Rough figures, taken from calculations and perturbed at random

| crystal | space group | system | functional | remark | result |
|---|---|---|---|---|---|
| monoclinic HfO2 | P21/c | Mg on Hf's site next to Sc on Hf's site | approximate HSE06 | the host may rearrange around Mg_Hf–Sc_Hf(+2); the host may rearrange around Mg_Hf(+1); the host may rearrange around Sc_Hf(+1) | Eb (> 0 is attractive) for Mg(Hf)• + Sc(Hf)• ⇌ (Mg(Hf)–Sc(Hf))•• 0.31 eV |
| 4H-SiC | P63mc | Sc on Si's site | approximate HSE06 | at or just beyond a band edge in HSE06 | (1+/0) donor level above the valence band -0.05 eV |
| diamond cubic Si | Fd-3m | Au on Si's site next to C on Si's site | approximate HSE06 | - | Eb (> 0 is attractive) for Au(Si)• + C(Si)× ⇌ (Au(Si)–C(Si))• 0.05 eV |